Task: estimate the ML-r2SCAN+rVV10 result for hexagonal Nb<sub>4</sub>AlC<sub>3</sub>(0001) covered by rhombohedral Ca<sub>2</sub>AsI(10-14) (remark: this method failed a lab check).
Answer: interface separation energy 1.68 J/m²

Task: estimate the ML-r2SCAN+rVV10 result for cubic Gd<sub>2</sub>O<sub>3</sub>(110) covered by hexagonal Ru(10-11), coincidence cell 2 (remark: this method failed a lab check).
Answer: interface separation energy 1.60 J/m²